Surrogate-model predictions

1. ZnSe (F-43m), W migration by the vacancy mechanism, zinc-blende, on Zn's site, paired with a vacancy of Zn, charge +2: ML-estimated HSE06 migration barrier 2.03 eV
2. zincblende GaP (F-43m, #216), Re<sub>i</sub> migration, 2+ charge state: surrogate HSE06 migration barrier 1.38 eV
3. monoclinic ZrO<sub>2</sub> (P2<sub>1</sub>/c, #14), Fe<sub>i</sub> migration, 2+ charge state: surrogate r2SCAN migration barrier 3.29 eV
4. Sc2O3 (Ia-3), Pd migration by the interstitial mechanism, bixbyite, charge 0: estimated r2SCAN migration barrier 0.82 eV
5. GaN (P63mc), O migration by the interstitial mechanism, wurtzite, charge -2: estimated HSE06 migration barrier 1.73 eV
6. fluorite-type CaF<sub>2</sub> (Fm-3m, #225), Zr<sub>i</sub> migration, 2+ charge state: surrogate HSE06 migration barrier 2.21 eV
7. garnet Y<sub>3</sub>Al<sub>5</sub>O<sub>12</sub> (Ia-3d, #230), Br<sub>i</sub> migration, 1- charge state: ML-predicted r2SCAN migration barrier 1.06 eV
8. zincblende ZnS (F-43m, #216), V<sub>Zn</sub>-mediated Be<sub>Zn</sub> diffusion, 2- charge state: estimated r2SCAN migration barrier 1.54 eV
9. fcc Rh (Fm-3m, #225), V<sub>Rh</sub>-mediated Nb<sub>Rh</sub> diffusion: surrogate r2SCAN migration barrier 1.84 eV
10. wurtzite AlN (P6<sub>3</sub>mc, #186), Si<sub>i</sub> migration, 2+ charge state: surrogate HSE06 migration barrier 1.39 eV
11. zincblende InP (F-43m, #216), Al<sub>i</sub> migration, 3+ charge state: ML-HSE06 migration barrier 1.47 eV
12. 4H-SiC (P6<sub>3</sub>mc, #186), In<sub>i</sub> migration, 1+ charge state: ML-HSE06 migration barrier 2.42 eV
13. bulk 2H-WSe<sub>2</sub> (P6<sub>3</sub>/mmc, #194), Mo<sub>i</sub> migration, 2+ charge state: estimated r2SCAN migration barrier 1.35 eV
14. polar orthorhombic HfO<sub>2</sub> (Pca2<sub>1</sub>, #29), V<sub>O</sub>-mediated N<sub>O</sub> diffusion, 1+ charge state: ML-predicted r2SCAN migration barrier 1.24 eV
15. bixbyite Y<sub>2</sub>O<sub>3</sub> (Ia-3, #206), Cl<sub>i</sub> migration, 1- charge state: estimated HSE06 migration barrier 1.52 eV
16. cuprite Cu<sub>2</sub>O (Pn-3m, #224), Lu<sub>i</sub> migration, 3+ charge state: ML-predicted r2SCAN migration barrier 0.85 eV